Surrogate-model predictions:

We ran ML-DFT (r2SCAN) on the (100) surface of Ti2NbZn in P4/mmm and found that its surface energy is 2.07 J/m². We ran ML-DFT (r2SCAN) on LaMoN3 (100) in Pca2_1 and found that its surface energy is 1.18 J/m². We ran ML-DFT (r2SCAN) on MnFe4Si (12-32) in P3m1 and found that its surface energy is 2.21 J/m². When Ga2AlP3 (112) in Imm2 is calculated with ML-DFT (r2SCAN), the surface energy is 0.98 J/m². When V3O7F (112) in Cmmm is calculated with ML-DFT (r2SCAN), the surface energy is 0.26 J/m². When Sr2CaF6 (10-11) in P-3m1 is calculated with ML-r2SCAN+rVV10, the surface energy is 0.66 J/m². When Ba4PdN (40-1) in C2/m is calculated with ML-DFT (r2SCAN), the surface energy is 0.27 J/m². We ran ML-r2SCAN+rVV10 on the (111) surface of LaZn3P3 in Pnma and found that its surface energy is 0.83 J/m².